| Formula | Space group | Method | E_CB2 − E_CB1 [eV] |
|---|---|---|---|
| MnAlSi6B16H10C6 | P2/m | ML-r²SCAN+rVV10 | 0.11 |
| Cs3Y2GdS6 | C2/m | ML-r²SCAN+rVV10 | 0.32 |
| Y₂(SeO₃)₃ | P6₃/m | ML-r²SCAN | 0.09 |
| NiSbAsO₄ | Pmc2₁ | ML-r²SCAN+U | 0.15 |